# Properties predicted by machine learning for materials that may not exist

Calculations on F-43m SiC(110)/Fm-3m LuS(100) with ML-r²SCAN+rVV10 yield a shortest film–substrate distance of 2.26 Å.
With ML-r²SCAN+rVV10, we obtain for Im-3m V(100)/R-3m PtCoO2(0001) a shortest film–substrate distance of 2.33 Å.
Calculations on Pm-3m MgPd(110)/Fm-3m Rb2TeCl6(111) with ML-r²SCAN+rVV10 yield a shortest film–substrate distance of 2.46 Å.
Calculations on Fm-3m Co2FeAl(110)/Fm-3m PbTe(110) with ML-r²SCAN+rVV10 yield a shortest film–substrate distance of 2.58 Å.